Rough figures, taken from calculations and perturbed at random

Within approximate HSE06, the nearest-neighbour configuration of Na at a site normally held by Cd and Ag at a site normally held by Cd in zinc-blende CdTe is found to have a binding energy (positive if they attract) (Ag_Cd(0) + Na_Cd(-1) + h⁺ → Ag_Cd–Na_Cd(0)) of 0.83 eV.
Within approximate HSE06, the In_Ga-V_Ga complex in β-Ga2O3 (C2/m) (remark: In_Ga–v_Ga(+1) can rearrange into a lower defect; In_Ga–v_Ga can rearrange into a lower defect; the host may rearrange around In_Ga–v_Ga(+1); v_Ga(+1) can rearrange into a lower defect; the host may rearrange around v_Ga(+1); v_Ga can rearrange into a lower defect) is found to have a binding energy (positive if they attract) (In_Ga(0) + v_Ga(+1) → In_Ga–v_Ga(+1)) of -1.3 eV.
S in place of one P atom paired with Sn in place of one In atom in ZB InP was studied in approximate HSE06, where its binding energy with the Fermi level at the valence band's top equals -0.23 eV.
Within approximate HSE06, the Sc-on-Hf substitution next to a vacant O site in HfZrO4 (Pc) (an ordered alloy) is found to have a -1/-2 level, VBM-referenced of 5.05 eV.